Estimates for ideal, clean interfaces

1. Pm-3m Ba3SnO(110)/Fm-3m ScB12(110) interface: ML-predicted r²SCAN+rVV10 work of separation 1.9 J/m²
2. Pm-3m NdCd(110)/Fd-3m YPt2(110) interface: ML-predicted r²SCAN+rVV10 work of separation 3.1 J/m²
3. Fm-3m Co2FeSi(100) on F-43m AlAs(110): ML-predicted r²SCAN+rVV10 (remark: this method failed a lab check: work of separation) work of separation 2.2 J/m²
4. Cmce BaB2Se6(001) on Fm-3m KH(110): ML-predicted r²SCAN+rVV10 work of separation 0.3 J/m²
5. Fm-3m ZrB12(111)/P-3m1 MgBe2N2(0001) interface: ML-predicted r²SCAN+rVV10 (remark: this method failed a lab check: work of separation) work of separation 1.7 J/m²
6. GaPO4(01−12) (berlinite structure) covered by Pt3Sn(111): ML-predicted r²SCAN+rVV10 (remark: this method failed a lab check: a work of adhesion's change between two substrates) work of separation 0.9 J/m²
7. Pm-3m ZrRh3(110)/P4_12_12 SiO2(100) interface: ML-predicted r²SCAN+rVV10 (remark: this method failed a lab check: work of separation) work of separation 2.8 J/m²
8. C2/m Ni3Sn4(100) on I4/mcm Co2B(101): ML-predicted r²SCAN+rVV10 work of separation 3.6 J/m²
9. P6_3/mmc Ti3AlC2(0001)/P6_3/mmc MoTe2(0001) interface: ML-predicted r²SCAN+rVV10 (remark: this method failed a lab check: work of separation) work of separation 2.1 J/m²
10. Im-3m Na(100)/Pnma YF3(010) interface: ML-predicted r²SCAN+rVV10 (remark: this method failed a lab check: work of separation) work of separation 0.4 J/m²
11. C2/m NbTe2(20-1) on P21/m PbTi3O7(001): ML-predicted r²SCAN+rVV10 (remark: this method failed a lab check: work of separation) work of separation 0.4 J/m²
12. R-3m SrCN2(01-12)/Ia-3 Pr2O3(110) interface: ML-predicted r²SCAN+rVV10 work of separation 1.2 J/m²
13. Pca21 ZrO2(100) on Fm-3m Xe(111): ML-predicted r²SCAN+rVV10 work of separation 0.2 J/m²
14. P-3m1 SiTe2(10-10)/P6_3/mmc MoSe2(0001) interface: ML-predicted r²SCAN+rVV10 (remark: this method failed a lab check: work of separation) work of separation 0.2 J/m²
15. P4_2/nmc HfO2(001)/Cmcm InI(010) interface: ML-predicted r²SCAN+rVV10 work of separation 0.3 J/m²
16. Fm-3m LaSe(100) on Fm-3m CaO(100): ML-predicted r²SCAN+rVV10 (remark: this method failed a lab check: work of separation) work of separation 0.6 J/m²
17. P3_121 BaZnO2(01-12)/P4/nmm AcOCl(001) interface: ML-predicted r²SCAN+rVV10 work of separation 0.9 J/m²
18. Fd-3m LaNi2(100)/P6/mmm ThNi2(10-11) interface: ML-predicted r²SCAN+rVV10 work of separation 2.7 J/m²
19. P6_3/mmc Mg(0001)/I4/mmm Gd2BiO2(001) interface: ML-predicted r²SCAN+rVV10 work of separation 1.6 J/m²
20. I-42d AgGaTe2(110)/R-3m RbSmS2(10-14) interface: ML-predicted r²SCAN+rVV10 work of separation 0.5 J/m²
21. Pm-3m VRh3(111)/Fm-3m Ni(100) interface: ML-predicted r²SCAN+rVV10 work of separation 4.6 J/m²
22. C2/m Pt3Si(10-1)/P-4m2 AlInP2(112) [zincblende (110)] interface: ML-predicted r²SCAN+rVV10 (remark: this method failed a lab check: work of separation) work of separation 2.2 J/m²
23. P-3m1 Ta2C(0001)/P-31m Ta2N(10-10) interface: ML-predicted r²SCAN+rVV10 work of separation 4.8 J/m²
24. C2/c Bi2Ti4O11(201)/R-3m MgAl2Se4(0001) interface: ML-predicted r²SCAN+rVV10 work of separation 0.3 J/m²
25. Fm-3m LaS(100)/Fddd TiSi2(001) interface: ML-predicted r²SCAN+rVV10 work of separation 1.9 J/m²
26. C2/m Al2O3(100)/I-42d ZnGeP2(101) interface: ML-predicted r²SCAN+rVV10 work of separation 0.3 J/m²
27. R-3m CuGaO2(01-12)/Pnma LaYO3(100) interface: ML-predicted r²SCAN+rVV10 work of separation 1.6 J/m²
28. Fm-3m Al(111)/Pm-3m LuPd(110) interface: ML-predicted r²SCAN+rVV10 work of separation 2.3 J/m²
29. Fd-3m MgCu2(100)/Pm-3m HoMg(100) interface: ML-predicted r²SCAN+rVV10 work of separation 2.7 J/m²
30. Pm-3m TiRe(100)/I4/mcm CoSn2(110) interface: ML-predicted r²SCAN+rVV10 work of separation 3.9 J/m²
31. OsB2(210) (ruthenium diboride structure) covered by K(110): ML-predicted r²SCAN+rVV10 (remark: this method has passed no lab check, and failed one on pairs that react) work of separation 1.4 J/m²
32. C2/c Ba2ZnO3(001)/Fm-3m NaCl(100) interface: ML-predicted r²SCAN+rVV10 work of separation 0.5 J/m²